compound; space group; method; remark; estimated band gap [eV]
Mg2Si14B; No. 136; ML-DFT (r2SCAN); -; 0.00
Rb2BaV3F12; No. 12; ML-r2SCAN+U; -; 0.00
AlVFeNi5GeRu; No. 194; ML-DFT (r2SCAN); -; 0.00
NbCr3RhPb2O12; No. 102; ML-r2SCAN+U; -; 0.00
Hf11N12; No. 2; ML-r2SCAN+rVV10; -; 0.00
Ba2Au2Bi3; No. 20; ML-r2SCAN+rVV10; -; 0.00
Ca2As2Te; No. 139; ML-r2SCAN+rVV10; -; 0.00
ScCoAl3; No. 62; ML-DFT (r2SCAN); -; 0.00
SrBe2As2; No. 62; ML-DFT (PBEsol); -; 0.60
SmInAg4SnSe7; P2; ML-DFT (r2SCAN); 4f levels left out; 0.45
La2ON; No. 141; ML-r2SCAN+rVV10; -; 0.00
La2TbTiO6; No. 73; ML-r2SCAN+U; 4f levels left out; 1.43
CaBi4O9; P-3; ML-r2SCAN+rVV10; -; 0.87
HfCuZn; Pn-3m; ML-DFT (r2SCAN); -; 0.00
Mg4Sc2Ag2Pd2Au11; No. 166; ML-DFT (r2SCAN); -; 0.00
Rb3PuO4; No. 65; ML-r2SCAN+U; -; 1.66